Output of a DFT surrogate for possibly hypothetical materials (not calculations)

Calculations on Mg₂Ni₃In₂ intermetallic (I4/mmm) with ML-r²SCAN yield a G of 38.3 GPa.
Calculations on Hf₂GaNi₂AgPt₁₂ (I4/mmm) with ML-r²SCAN yield a bulk modulus K of 227 GPa.